* orthorhombic V3Ta2Ge in Cmcm, orthorhombic: ML-DFT (PBEsol) electron-phonon resistivity at 300 K 71 uOhm cm